formula & theory & remark & static dielectric constant \\
\hline
a-La-Si-O-N (cation ratio La:Si = 78:22, N/(N+O) = 0.3) & ML-r2SCAN & a learned potential made the glass & 24.6 \\